Surrogate-model predictions

An extra Na atom between lattice sites and the Ga-on-Ge substitution side by side in germanium was studied in ML-predicted HSE06, where its complex binding energy, Ga_Ge(-1) + Na_i(+1) → Ga_Ge–Na_i(0) equals 0.4 eV.
Within ML-HSE06, the Zn_Al-Zn_Al complex in wurtzite AlN is found to have a binding energy (attraction positive) for Zn_Al(-1) + Zn_Al(0) → Zn_Al–Zn_Al(-1) of 0.26 eV.